Predictions of a model fitted to DFT for real and hypothetical materials (not calculations):

[ML-DFT (r2SCAN)] SrCa4O5 [C2/m], evaluated at temperature T = 300 K: k_L (no isotope scattering) = 9 W m⁻¹ K⁻¹
[ML-DFT (r2SCAN)] Zr4Sc2Ti5Pd6Au18 [Pmmm]: shear modulus = 47 GPa
[ML-DFT (r2SCAN)] ScTi2N [Cmmm], paired Ti-on-Sc and Sc-on-Ti antisites, charge: 0: defect formation energy E_form of a closely spaced antisite pair = 0.6 eV
[ML-r²SCAN+rVV10] Al2Te2S [C2]: predicted band-gap energy = 2.3 eV
[ML-DD-r²SCANH with spin-orbit coupling] Ca(IO3)2 (calcium iodate) [Pbcn]: predicted band-gap energy = 5.9 eV
[ML-HSE06 + spin-orbit coupling] InAs0.5625P0.3125Sb0.125/In0.5Al0.5As0.4375P0.5625 heterojunction grown on InAs(001) (remark: this method failed a lab check): ΔE_c (second layer relative to the first layer) = 0.7 eV
[ML-hybrid DFT (HSE06)] Sn2CoGeO4 [P2/c]: predicted band-gap energy = 0.3 eV
[ML-DFT (r2SCAN)] CaNi3PtB [P6/mmm]: predicted band-gap energy = 0.0 eV